Estimated by a model fitted to DFT

formula & functional & remark & result \\
\hline
ScSi(010)/YZn(110) junction & estimated r²SCAN+rVV10 & - & interface separation energy 2.05 J/m² \\
NbRh$_{3}$(100)/SrZnF$_{4}$(001) junction & estimated r²SCAN+rVV10 & this method failed a lab check: work of separation & interface separation energy 1.65 J/m² \\
Ca(111)–CaO(001) (rock salt structure) interface & estimated r²SCAN+rVV10 & this method failed a lab check: a work of adhesion's change between two substrates & work of interfacial separation per unit area 0.58 J/m² \\
Ti$_{2}$GaC(0001)/RbAlF$_{4}$(100) junction & estimated r²SCAN+rVV10 & this method failed a lab check: work of separation & interface separation energy 1.01 J/m² \\
Na(111)/V$_{2}$AlC(0001) junction & estimated r²SCAN+rVV10 & - & interface separation energy 1.48 J/m² \\
ScSi(010)/TiB$_{2}$(10$\bar{1}$2) junction & estimated r²SCAN+rVV10 & - & interface separation energy 2.61 J/m² \\
R-3m LiCoO2(10-14) on Fd-3m ZnAl2O4(110) & estimated r²SCAN+rVV10 & - & interface separation energy 1.4 J/m² \\
Fm-3m YH2(111) on I-42m Cu2CdSnTe4(101) & estimated r²SCAN+rVV10 & this method failed a lab check: work of separation & interface separation energy 1.57 J/m² \\
hexagonal CdSe(0001)A/CsS(010) junction & estimated r²SCAN+rVV10 & - & interface separation energy 0.38 J/m² \\
MoN(10$\bar{1}$0)/LaCuO$_{2}$(01$\bar{1}$2) junction & estimated r²SCAN+rVV10 & this method failed a lab check: work of separation & interface separation energy 1.35 J/m² \\
TiTe$_{2}$(0001)/Hf$_{5}$Si$_{3}$(0001) junction & estimated r²SCAN+rVV10 & - & interface separation energy 1.94 J/m² \\
CaAg(010)/Rh(100) junction & estimated r²SCAN+rVV10 & - & interface separation energy 2.89 J/m² \\
Pb(111)–CdF$_{2}$(111) (fluorite structure) interface & estimated r²SCAN+rVV10 & this method failed a lab check: a work of adhesion's change between two substrates & work of interfacial separation per unit area 0.57 J/m² \\
Cd(0001)/Ni$_{2}$Si(100) junction & estimated r²SCAN+rVV10 & - & interface separation energy 2.26 J/m² \\
Na(110)–B-terminated YB$_{2}$(0001) (aluminium diboride structure) interface & estimated r²SCAN+rVV10 & this method has passed no lab check, and failed one on pairs that react & work of interfacial separation per unit area 2.47 J/m² \\
cubic La(100)/monoclinic Al$_{2}$O$_{3}$(100) junction & estimated r²SCAN+rVV10 & this method failed a lab check: work of separation & interface separation energy 0.67 J/m² \\